Estimated by a model fitted to DFT

- R-3m Y2C(0001) on Pnma Ca2Sn(001): surrogate r²SCAN+rVV10 (remark: this method failed a lab check: work of separation) ideal work of separation (W$_{sep}$) 1.32 J/m2
- tetragonal Nb$_{3}$B$_{2}$(100) on orthorhombic CaTi$_{2}$O$_{4}$(001): surrogate r²SCAN+rVV10 ideal work of separation (W$_{sep}$) 2.03 J/m2
- P6422 TaSi2(0001) on R-3 NaBiO3(0001): surrogate r²SCAN+rVV10 (remark: this method failed a lab check: work of separation) ideal work of separation (W$_{sep}$) 4.6 J/m2
- C15 HfMo$_{2}$(110) on rhombohedral LaAlO$_{3}$(10-14): surrogate r²SCAN+rVV10 (remark: this method failed a lab check: work of separation) ideal work of separation (W$_{sep}$) 2.45 J/m2
- cubic Co$_{2}$MnSi(111) on rhombohedral NaYS$_{2}$(0001): surrogate r²SCAN+rVV10 (remark: this method failed a lab check: work of separation) ideal work of separation (W$_{sep}$) 1.04 J/m2
- interface between Al(001) and MoC(10−10): surrogate r²SCAN+rVV10 (remark: this method has passed no lab check, and failed one on pairs that react) separation work 3.63 J/m2
- α-Pt$_{2}$Si(101) on TiSi$_{2}$(001) [Cmcm]: surrogate r²SCAN+rVV10 ideal work of separation (W$_{sep}$) 2.9 J/m2
- tetragonal Ni$_{3}$P(100) on fcc Ag(100): surrogate r²SCAN+rVV10 ideal work of separation (W$_{sep}$) 2.28 J/m2